Machine-learning estimates, not calculations

At the surrogate DFT-HSE06 level, an interstitial Be atom complexed with an interstitial Cu atom in hexagonal La2O3 shows a binding energy (positive if they attract) (Be_i(+2) + Cu_i(+1) → Be_i–Cu_i(+3)) of 0.03 eV.

At the ML-DFT-HSE06 level, Cl at the O position complexed with Sc at the Ga position in β-Ga2O3 (space group C2/m) shows a binding energy (positive if they attract) (between neutral defects) of -0.13 eV.

According to ML-predicted DFT-r2SCAN, V_{Cd}-mediated C_{Cd} diffusion in zinc blende CdTe (space group F-43m) (q=-2) has a migration barrier of 1.87 eV.

According to estimated DFT-HSE06, Y at the Ca position complexed with an interstitial O atom in cubic CaF2 has a binding energy (positive if they attract) (Y_Ca(+1) + O_i(-1) → Y_Ca–O_i(0)) of 0.72 eV.

According to ML-predicted DFT-HSE06, O at the N position complexed with Ta at the Ga position in wurtzite GaN has a binding energy (positive if they attract) (O_N(+1) + Ta_Ga(0) → O_N–Ta_Ga(+1)) of 0.28 eV.

At the ML-predicted DFT-HSE06 level, Ti on In's site next to interstitial N in bixbyite In2O3 (space group Ia-3) (remark: shallow levels aren't counted) shows a transition level above valence band (+3/+2) of 0.87 eV.

According to ML-estimated DFT-r2SCAN, V_{Al}-mediated Ta_{Al} diffusion in wurtzite AlN (space group P63mc) (q=-1) has a migration barrier of 3.04 eV.

According to ML-DFT-r2SCAN, Pd_{i} diffusion in wurtzite BeO (space group P63mc) (q=+2) has a migration barrier of 1.26 eV.

At the ML-predicted DFT-HSE06 level, P_{i} diffusion in diamond-cubic Ge (space group Fd-3m) (q=+1) shows a migration barrier of 0.44 eV.

According to ML-DFT-HSE06, Al at the Sc position complexed with C at the O position in cubic O3Sc2 (space group Ia-3) (remark: shallow levels aren't counted) has a transition level above valence band (+4/+2) of 2.83 eV.

At the surrogate DFT-HSE06 level, F on P's site next to interstitial Cr in zinc-blende GaP (space group F-43m) shows a binding energy (positive if they attract) (Fermi level at the valence band's top) of -0.53 eV.

At the surrogate DFT-HSE06 level, Na on Hf's site next to Sr on Hf's site in monoclinic HfO2 (space group P21/c) (remark: shallow levels aren't counted) shows a transition level above valence band (-1/-3) of 1.6 eV.